At the ML-DFT-r2SCAN level, RbSeF5 (Cc) shows a density-of-states mass of conduction electrons of 5 m₀.
At the ML-r2SCAN+rVV10 level, Bi2ZnZrO6 (Pba2) shows a cohesive energy (E_coh) of 5.1 eV per atom.